Formula & Method & Remark & VBO (SrHfO3 − SrSnO3) [eV] \\
\hline
SrHfO3–SrSnO3 heterointerface, strained to SrTiO3 (001) & an ML model of a dielectric-dependent hybrid with spin–orbit coupling & this method failed a lab check & 0.33 \\